Values estimated by a neural network for real and hypothetical materials.

* FePtCl6 (space group P3): ML-HSE06 predicted band gap 2.34 eV
* Cs12NaBeTe8Se (space group Cc, no. 9): an ML model of an optimally tuned hybrid with spin-orbit coupling predicted band gap 2.10 eV